ML-r2SCAN+rVV10 predicts that monolayer SnSe on Au(100) has an unrelaxed interfacial cleavage energy of 1.02 J/m2.
ML-r²SCAN gives ZrCuSm2O6 (No. 11) (remark: 4f levels left out) an estimated band gap of 0.98 eV.
ML-r2SCAN+rVV10 gives amorphous Sb46Ge20Te34 (remark: a learned potential made the glass) a volumetric mass density of 5.88 g/cm³.
ML-r²SCAN gives the (001) surface plane of Cu6Fe5GaBeO16 (No. 119) a valence band maximum below the vacuum level of 5.41 eV.
ML-r2SCAN, quasi-harmonic to first order gives ZnV2O6 (P21/c) a mean linear thermal expansion coefficient at 300 K from r2SCAN of 11.4 ppm/K.
ML-r²SCAN gives the (110) surface of HfNiSn (F-43m) a surface energy of 2.10 J/m2.
ML-r2SCAN+rVV10 with HSE06 band edges gives Fm-3m MgO(100) on P4/nmm AcSF(001) a valence band discontinuity ΔE_v (positive if higher in MgO) of 0.50 eV.
ML-HSE06 + SOC predicts that In0.1875Al0.8125N/AlN on GaN(0001) (remark: this method failed a lab check) has a valence band discontinuity ΔE_v (positive if higher in In0.1875Al0.8125N) of 0.18 eV.
ML-r2SCAN with HSE06 band edges predicts that interstitial P in Ca3AlP3 (Pnma) (in the growth that favours it most) (remark: further charges may be stable) has a defect formation energy E^f for a mid-gap Fermi level of 1.87 eV.
ML-HSE06 + SOC gives the InxAl1−xN (x = 0.0625)–AlxGa1−xN (x = 0.4375) heterointerface (substrate: Al0.9375Ga0.0625N(0001)) (remark: this method failed a lab check) a conduction band discontinuity ΔE_c (positive if higher in Al0.4375Ga0.5625N) of -0.44 eV.
an ML model of a dielectric-dependent hybrid + SOC predicts that the β-Al1.25In0.5Ga0.25O3–β-AlxIn1−xGaO3 (x = 0.75) heterointerface (substrate: β-Al1.5In0.25Ga0.25O3(001)) (remark: this method failed a lab check) has a valence band discontinuity ΔE_v (positive if higher in β-Al1.25In0.5Ga0.25O3) of -0.04 eV.
ML-r2SCAN+rVV10 predicts that amorphous Ti0.37Y0.35Zr0.28O1.825 (remark: a learned potential made the glass) has a formation energy E_f of -3.64 eV per atom.
ML-r²SCAN predicts that ZnTeWO7 (No. 129) has an estimated band gap of 2.41 eV.
ML-r2SCAN+rVV10 with HSE06 band edges gives orthorhombic Sb2S3(100) with a hexagonal PtSn(10-11) overlayer (remark: this method failed a lab check) an n-SBH of 0.71 eV.
ML-r²SCAN gives Ni3Fe12Ti3Ge7 (No. 71) an intrinsic resistivity at 300 K of 121 uOhm cm.
ML-r2SCAN+rVV10 gives the cubic Ti3InN(100)/monoclinic As2Se3(010) interface (remark: this method failed a lab check) a W_sep of 2.60 J/m2.